Output of a DFT surrogate for real and hypothetical materials

At the ML-DFT-r2SCAN level, LuRuGe4 (space group Pbam) shows an interband part of Im ε(ω) at a photon energy of 0.75 eV of 31.7.
At the ML-DFT-r2SCAN level, NiGeP (space group P21/c, #14) shows an interband part of Im ε(ω) at a photon energy of 0.75 eV of 19.1.
At the ML-DFT-r2SCAN level, LaMg4Al (space group Cmmm, #65) shows an interband part of Im ε(ω) at a photon energy of 0.75 eV of 52.
At the ML-DFT-r2SCAN level, CuAgNi (space group Imma, #74) shows an interband part of Im ε(ω) at a photon energy of 0.75 eV of 40.7.
At the ML-DFT-r2SCAN level, RuAu3 (space group Imm2, #44) shows an interband part of Im ε(ω) at a photon energy of 0.75 eV of 63.
At the ML-DFT-r2SCAN level, La2Al3Si (space group Pmm2) shows an interband part of Im ε(ω) at a photon energy of 0.75 eV of 10.2.
According to ML-DFT-r2SCAN, InNiTcSn2 (space group P4/nmm) has an interband part of Im ε(ω) at a photon energy of 0.75 eV of 38.4.
According to ML-DFT-r2SCAN, Nb3Al2 (space group P4/mbm, #127) has an interband part of Im ε(ω) at a photon energy of 0.75 eV of 38.1.
At the ML-DFT-r2SCAN level, Ca6Ag5 (space group Immm, #71) shows an interband part of Im ε(ω) at a photon energy of 0.75 eV of 37.4.
According to ML-DFT-r2SCAN, Y2AuPt2Si (space group R-3m, #166) has an interband part of Im ε(ω) at a photon energy of 0.75 eV of 44.0.
According to ML-DFT-r2SCAN, Ta3Hf8Zn (space group R3m, #160) has an interband part of Im ε(ω) at a photon energy of 0.75 eV of 64.
At the ML-DFT-r2SCAN level, Nb5Zn2Sn3Pt3Se8 (space group Cm, #8) shows an interband part of Im ε(ω) at a photon energy of 0.75 eV of 11.2.